Estimated by a model fitted to DFT

* ruthenium (0001) [P63/mmc]/osmium monosilicide (100) [P213] interface: ML-r2SCAN+rVV10 (remark: this method failed a lab check: work of separation) work of separation 4.94 J/m²
* CoPt (100) [P4/mmm]/chrome carbide (001) [Pnma] interface: ML-r2SCAN+rVV10 work of separation 5.03 J/m²
* trimolybdenum silicide (100) [Pm-3n]/tungsten (110) [Pm-3n] interface: ML-r2SCAN+rVV10 work of separation 5.7 J/m²
* Mg(0001) on Nb2O5(110) (B-type pentoxide structure): ML-r2SCAN+rVV10 (remark: this method failed a lab check: a work of adhesion's change between two substrates) work of separation 1.48 J/m²